Machine-learning estimates, not calculations

Compound & Symmetry & System & Method & Remark & Result \\
\hline
β-Ga2O3 & - & Ag on Ga's site next to Mg on Ga's site & surrogate HSE06 & shallow levels aren't counted & -2/-3 level relative to the VBM 2.48 eV \\
rutile TiO2 & - & nearest-neighbor pair of interstitial N and Na replacing a Ti atom & ML-estimated HSE06 & shallow levels aren't counted & position of the -1/-2 level above the VBM 1.71 eV \\
monoclinic ZrO2 & P21/c & W occupying one Zr site paired with the H interstitial at nearest-neighbour distance & ML-estimated HSE06 & shallow levels aren't counted & (-1/-2) level measured from the valence band maximum 4.95 eV \\
monoclinic HfO2 & - & single O interstitial paired with a single Mn interstitial at nearest-neighbour distance & surrogate HSE06 & shallow levels aren't counted & ε(+3/+2) referenced to the valence band edge 1.59 eV \\
zinc-blende ZnSe & F-43m & C on Se's site next to N on Se's site & estimated HSE06 & shallow levels aren't counted & transition level above valence band (-2/-3) 1.41 eV \\
hexagonal La2O3 & - & Li_La-Mn_i pair & estimated HSE06 & shallow levels aren't counted & position of the +3/+2 level above the VBM 1.19 eV \\
wurtzite GaN & P63mc & complex of an Ag_Ga substitution and a nitrogen atom at an interstitial site & ML-predicted HSE06 & shallow levels aren't counted & +1/0 thermodynamic level (from VBM) 1.18 eV \\
zircon-type ZrSiO4 & - & complex of Ga occupying one Zr site and an extra O atom between lattice sites at nearest-neighbour separation & ML-HSE06 & shallow levels aren't counted & energy of the +1/0 transition above the valence band top 0.91 eV \\
rhombohedral LaAlO3 & R-3c & nearest-neighbor pair of a Ni_i interstitial and Fe at an Al site & ML-predicted HSE06 & shallow levels aren't counted & transition level above valence band (+3/+2) 1.04 eV \\
molybdenite (MoS2) & P63/mmc & nearest-neighbor pair of a Co interstitial and a Cl atom occupying a S site & surrogate HSE06 & shallow levels aren't counted & E(+2/+1) − E_VBM 0.47 eV \\
Ge-I & - & Si on Ge's site next to interstitial C & ML-predicted HSE06 & shallow levels aren't counted & thermodynamic charge transition level (+1/0) from the valence band 0.04 eV \\
CuAu-I ordered InGaAs2 & P-4m2 & complex of a Li_In substitution and a missing arsenic atom, an ordered alloy & ML-predicted HSE06 & shallow levels aren't counted & transition level above valence band (+1/-1) 0.09 eV \\
cubic Y2O3 & Ia-3 & P on Y's site next to Te on O's site & ML-estimated HSE06 & shallow levels aren't counted & thermodynamic charge transition level (+6/+4) from the valence band 0.45 eV \\
HfZrO4 & Pc & W_Zr substitution beside Ta substituting for Hf, an ordered alloy & ML-estimated HSE06 & shallow levels aren't counted & +3/+2 level relative to the VBM 3.06 eV \\
fluorite CaF2 & - & C substituting for Ca paired with Te at a F site & ML-predicted HSE06 & shallow levels aren't counted & transition level above valence band (+5/+3) 1.84 eV \\
α-Al2O3 & R-3c & Co at an interstitial site immediately neighbouring the Ga-on-Al substitution & estimated HSE06 & shallow levels aren't counted & -2/-3 thermodynamic level (from VBM) 7.96 eV \\
wurtzite BeO & - & nearest-neighbor pair of Cl on the O site and C substituting for O & surrogate HSE06 & shallow levels aren't counted & thermodynamic +3/+2 level above the valence band 1.91 eV \\
hafnon (HfSiO4) & - & complex of the Be_Hf substitutional defect and a single Mo atom replacing Hf at nearest-neighbour separation & ML-estimated HSE06 & shallow levels aren't counted & 0/-1 level, VBM-referenced 3.28 eV \\
4H-SiC & P63mc & complex of the Cl_C substitutional defect and N at an interstitial site at nearest-neighbour separation & surrogate HSE06 & shallow levels aren't counted & -1/-2 level, VBM-referenced 3.13 eV \\
zinc-blende SiGe & - & defect pair of a B atom occupying a Ge lattice site and vanadium at an interstitial site, an ordered alloy & ML-estimated DFT-HSE06 & shallow levels aren't counted & (+/0) donor level above the valence band 0.61 eV \\
Si2N2O & Cmc21 & Lu atom occupying a Si site next to substitutional Sb on the Si sublattice & surrogate HSE06 & shallow levels aren't counted & position of the 0/-2 level above the VBM 4.51 eV \\
zinc-blende InP & F-43m & La-on-In substitution paired with an extra N atom between lattice sites at nearest-neighbour distance & surrogate HSE06 & shallow levels aren't counted & transition level above valence band (0/-1) 0.91 eV \\
rock-salt MgO & - & Li on the Mg site next to a P_O substitution & ML-predicted HSE06 & shallow levels aren't counted & ε(+2/0) referenced to the valence band edge 1.81 eV \\
beta-Si3N4 & P63/m & complex of Sc in place of one Si atom and a Zr_Si substitution & ML-predicted HSE06 & shallow levels aren't counted & +1/0 level relative to the VBM 0.19 eV \\